K$_6$ScGaB$_4$O$_{12}$(101) surface [I$\bar{4}$, #82], from the bulk band edges by ML-r2SCAN+rVV10 -> ionization potential 4.9 eV
ZnSiAsSb(001) surface [I2$_1$2$_1$2$_1$, #24], from the bulk band edges by ML-HSE06 -> ionization potential 5.0 eV
BaMg$_2$N$_2$(0001) surface [P$\bar{3}$m1, #164], from the bulk band edges by ML-r2SCAN+rVV10 -> ionization potential 2.5 eV
AgCu$_7$In$_8$Te$_{16}$(103) surface [I$\bar{4}$, #82], from the bulk band edges by ML-HSE06 -> ionization potential 5.2 eV
SrAgSF(101) surface [P4/nmm, #129], from the bulk band edges by ML-HSE06 -> ionization potential 5.0 eV
Ra3Mo2WO12 [P21/c], (001) surface, from the bulk band edges by ML-r2SCAN -> ionization potential 6.5 eV
Bi2W3O12 [Pca21], (010) surface, from the bulk band edges by ML-HSE06 -> ionization potential 8.4 eV
BaBi$_2$Te$_4$(111) surface [Cmcm, #63], from the bulk band edges by ML-HSE06 -> ionization potential 5.1 eV
Li$_9$P$_3$Se$_4$S$_8$(101) surface [P$\bar{4}$2$_1$c, #114], from the bulk band edges by ML-HSE06 -> ionization potential 6.0 eV
BiBF4 [Pnma], (100) surface, from the bulk band edges by ML-r2SCAN -> ionization potential 7.0 eV
La2TbTiO6 [Pmc21], (010) surface, from the bulk band edges by ML-HSE06 (remark: 4f levels left out) -> ionization potential 3.1 eV
Li$_{12}$B$_4$S$_9$O$_3$(112) surface [P$\bar{1}$, #2], from the bulk band edges by ML-r2SCAN -> ionization potential 5.5 eV
NaLiTi3O7 [Fmmm], (101) surface, from the bulk band edges by ML-r2SCAN -> ionization potential 6.7 eV
Na$_{21}$Li$_7$Te$_7$PbO$_{36}$(11$\bar{2}$0) surface [P6$_3$mc, #186], from the bulk band edges by ML-HSE06 -> ionization potential 5.2 eV
YBe3As3 [R-3], (0001) surface, from the bulk band edges by ML-r2SCAN+rVV10 -> ionization potential 4.6 eV
ordered Zn$_{0.75}$Hg$_{0.25}$S(210) surface [P$\bar{4}$3m, #215], from the bulk band edges by ML-HSE06 -> ionization potential 6.4 eV
NaAgIn$_2$O$_4$(11$\bar{2}$0) surface [P6$_3$/mmc, #194], from the bulk band edges by ML-r2SCAN -> ionization potential 5.2 eV
CaBi2O6 [P-31m], (2-1-11) surface, from the bulk band edges by ML-r2SCAN -> ionization potential 7.7 eV
C8H4N4S2 [P21/c], (100) surface, from the bulk band edges by ML-r2SCAN+rVV10 -> ionization potential 5.5 eV
ordered Cd$_{0.25}$Zn$_{0.75}$O(100) surface [Pmn2$_1$, #31], from the bulk band edges by ML-HSE06 -> ionization potential 6.7 eV
Sr$_2$CrO$_5$(001) surface [C2/m, #12], from the bulk band edges by ML-r2SCAN -> ionization potential 5.6 eV
Mg$_2$NbIr(100) surface [F$\bar{4}$3m, #216], from the bulk band edges by ML-r2SCAN -> ionization potential 3.4 eV
K$_2$TiF$_6$(111) surface [Fm$\bar{3}$m, #225], from the bulk band edges by ML-r2SCAN+rVV10 -> ionization potential 8.8 eV
In2Ge2S3 [I213], (332) surface, from the bulk band edges by ML-r2SCAN+rVV10 -> ionization potential 5.0 eV